Surrogate-model predictions

ML-estimated r2SCAN gives the +3 state of the Ru interstitial in monoclinic HfO2 a diffusion barrier of 3.47 eV.
estimated r2SCAN gives the -1 state of As on interstitial sites in 4H-SiC a migration energy of 1.79 eV.